Estimated by a model fitted to DFT

silicon, one Pd atom in place of a host Si atom adjacent to a single Fe interstitial by ML-predicted HSE06 (remark: shallow levels aren't counted) → position of the +1/0 level above the VBM 0.46 eV